A machine-learned model estimated all of the following values to approximate the stated functional; they are not calculations or measurements. Some random noise has been added.

In ML-predicted r2SCAN+rVV10, the relaxed film-substrate work of separation associated with the Sb(0001)-on-anti-CdI2-type Ta2C(01-11) interface carrying 3.3e14 atoms/cm² of F (remark: this method has passed no lab check, and failed one on pairs that react) is about 0.8 J/m².
ML-predicted HSE06 puts the neutral binding energy (referenced to the two isolated neutral defects, positive if pairing is favoured) for the nearest-neighbour configuration of one Y atom in place of a host Si atom and an extra Cl atom between lattice sites in silicon at 2.3 eV.
Turning to a single Cd vacancy with Mg at a site normally held by Cd as its nearest neighbour in CdTe, the ML-predicted HSE06 defect-pair binding energy (all species neutral, positive for attraction) amounts to about 0.0 eV.
Going by ML-predicted r2SCAN+rVV10, the relaxed separation work (lower of the values for leaving the impurity on the film or on the substrate) for a layer of CuZn(110) on a substrate of GaN(10-10) (wurtzite structure) with a sheet density of 6.1e14 C atoms per cm² sandwiched between them (remark: this method failed its lab check) should be about 1.44 J/m2.
The ML-predicted r2SCAN value of the interfacial segregation energy for Te on a host lattice site at the interface of TaB2 on Si(001) (remark: an idealized interface) is -1.42 eV.
The ML-predicted HSE06 prediction for the pairing energy (isolated neutral defects minus neutral pair, positive if bound) of Li at an interstitial site directly beside an interstitial Cr atom in bulk hexagonal BN is 1.3 eV.
